{"formula": "Rb2Tl3VWI4O5", "sg": "P-1, triclinic", "xc": "ML-r2SCAN+SOC", "CB spin-splitting coefficient α [eV Å]": 0.000}